However they are worded, all statements below give machine-learned estimates of the named method's results, not calculations or measurements. Some random noise has been added.

According to estimated DFT-HSE06, the binding energy (positive if they attract) (between neutral defects) for an In-on-Ge substitution next to a Pt-on-Ge substitution (In$_{Ge}$–Pt$_{Ge}$) in zinc-blende SiGe (compositionally ordered alloy) equals about 0.26 eV.
Checked the estimated DFT-r2SCAN work of separation (relaxed, with the impurity staying on whichever surface gives the lower energy) for Pd(001) bonded to Sr-terminated SrHfO3(101) with F at an areal density of 10.5 nm^-2 in between (remark: not checked against measurements) and got 0.4 J m⁻².
The estimated r2SCAN+rVV10 impurity-modified work of separation for the Cr(110)/N-terminated ε-TaN-type TaN(11-21) stack with a sheet density of 1.3e15 O atoms per cm² between the layers (remark: this method has passed no lab check, and failed one on pairs that react) is 1.5 J m⁻².
With estimated DFT-r2SCAN, the work of separation after relaxation for tetragonal zirconia-type HfO2(001) coated with Rh(111), with 9.2e14 atoms/cm² of Al at the boundary (remark: not checked against measurements) is about 1.63 J m⁻².
In the case of B-terminated ScB2(11-21) covered first with a sheet density of 8.0e14 H atoms per cm² and then with Mg(0001) (remark: this method has passed no lab check, and failed one on pairs that react), the relaxed film-substrate work of separation from estimated r2SCAN+rVV10 is 1.47 J m⁻².
With the estimated DFT-r2SCAN functional, the work of separation (relaxed, with the impurity staying on whichever surface gives the lower energy) for Sn(100) deposited over an amount of B equivalent to 1.21 ML on PtSi(111) (remark: not checked against measurements) works out to 1.0 J m⁻².
For reference, the estimated DFT-r2SCAN energy of segregation (dopant at the optimal interface site minus dopant in the semiconductor) for interstitial Au in the interfacial region of Fe3Si/Si(111) (remark: an idealized interface) is -2.7 eV.
